Machine-learning estimates, not calculations

Task: estimate the ML-predicted HSE06 result for Mo on Be's site next to N on O's site in wurtzite BeO.
Answer: association energy for Mo_Be(0) + N_O(-1) → Mo_Be–N_O(-1) 0.66 eV

Task: estimate the ML-predicted HSE06 result for Al at a site normally held by Si directly beside an extra F atom between lattice sites in 4H-SiC.
Answer: binding energy when E_F lies at mid-gap -0.22 eV

Q: What does ML-HSE06 give for the nearest-neighbour configuration of W substituting for Si and one Si atom in place of a host O atom in sinoite (Si2N2O)?
A: The binding energy (positive if they attract) (Si_O(-2) + W_Si(0) → Si_O–W_Si(-2)) is 1.72 eV.

Q: What does ML-predicted HSE06 give for a complex of a P_Si substitution and a Ni_i interstitial in c-Si?
A: The binding energy (positive if they attract) (P_Si(+1) + Ni_i(0) → P_Si–Ni_i(+1)) is -0.08 eV.

Task: estimate the ML-HSE06 result for Ti on Zn's site next to Zr on Zn's site in zinc-blende ZnS.
Answer: binding energy with pair and constituents neutral 0.32 eV

Q: What does surrogate HSE06 give for Ga in place of one P atom next to Ge at an In site in ZB InP?
A: The binding energy of the neutral pair is 1.41 eV.

Task: estimate the ML-predicted HSE06 result for the silicon vacancy next to a Na_i interstitial in α-quartz SiO2.
Answer: binding energy of the +1 complex 0.27 eV

Task: estimate the surrogate HSE06 result for the Fe_Al substitutional defect paired with interstitial Ni at nearest-neighbour distance in alpha-Al2O3.
Answer: binding energy (Fermi level at mid-gap) 1.12 eV

Task: estimate the estimated HSE06 result for the Ge_Ga substitutional defect with Ca at a site normally held by Zn as its nearest neighbour in InGaZnO4 (space group P2/m) (an ordered alloy).
Answer: binding energy in the neutral charge state 0.05 eV

Q: What does estimated HSE06 give for one Fe atom in an interstitial position with an interstitial Cl atom as its nearest neighbour in zinc-blende GaAs?
A: The defect-pair binding energy for Cl_i(0) + Fe_i(+1) → Cl_i–Fe_i(+1) is 0.56 eV.

Task: estimate the ML-predicted hybrid DFT (HSE06) result for Ge on C's site next to vanadium (V, which isn't a vacancy) on C's site in C (space group Fd-3m).
Answer: pairing energy for (Ge_C-vanadium_C)⁰ formed from Ge_C⁰ + vanadium_C⁰ (isolated defects minus complex) -1.07 eV

Q: What does surrogate HSE06 give for Ba on the Zr sublattice and an interstitial N atom on neighbouring sites in monoclinic ZrO2?
A: The association energy for Ba_Zr(-2) + N_i(-1) → Ba_Zr–N_i(-3) is 0.15 eV.

Q: What does ML-estimated HSE06 give for a complex of Sc in place of one Ga atom and Sr on the Ga site in β-Ga2O3?
A: The neutral complex dissociation energy is 0.1 eV.

Task: estimate the surrogate HSE06 result for the B_Ti-V_O complex in rutile TiO2.
Answer: binding energy, neutral complex from neutral partners 3.04 eV

Task: estimate the ML-HSE06 result for the nearest-neighbour configuration of the Cr interstitial and Mo substituting for Ga in wurtzite GaN (space group P63mc).
Answer: binding energy (Fermi level at the conduction band's bottom) 1.22 eV

Task: estimate the surrogate HSE06 result for the Hf_In-Cl_i complex in bixbyite In2O3.
Answer: binding energy (positive if they attract) (Hf_In(+1) + Cl_i(+1) → Hf_In–Cl_i(+2)) -0.2 eV

Q: What does estimated HSE06 give for Se at an O site paired with a vacant Zr site in ZrSiO4 (space group I41/amd)?
A: The binding energy of the pair in charge state 0 is 5.11 eV.

Task: estimate the ML-predicted HSE06 result for an aluminum atom occupying a gallium site next to magnesium in place of one gallium atom in zinc-blende GaP.
Answer: binding energy for all-neutral constituents 0.01 eV

Q: What does estimated HSE06 give for the Cr_i-Cr_i pair in sphalerite ZnSe?
A: The binding energy associated with Cr_i(0) + Cr_i(+1) → Cr_i–Cr_i(+1) is 0.69 eV.

Task: estimate the estimated HSE06 result for Si on Hf's site next to Si on O's site in monoclinic HfO2 (space group P21/c).
Answer: pair binding energy at total charge 0 2.59 eV

Task: estimate the surrogate HSE06 result for Ga replacing a La atom beside substitutional Ga on the La sublattice in rhombohedral LaAlO3.
Answer: fixed-charge binding energy (q = -4) 0.02 eV

Q: What does estimated HSE06 give for substitutional F on the S site with Na occupying one W site as its nearest neighbour in 2H-WS2 (space group P63/mmc)?
A: The binding energy (Fermi level at mid-gap) is 2.58 eV.

Q: What does surrogate HSE06 give for the 1NN complex of one Sn atom in place of a host Al atom with Li on the Al sublattice in wurtzite AlN?
A: The pair binding energy for a Fermi level at mid-gap is 1.21 eV.

Q: What does ML-HSE06 give for a C atom occupying a N site beside an As atom occupying a N site in cubic BN?
A: The binding energy (positive if they attract) (between neutral defects) is 0.78 eV.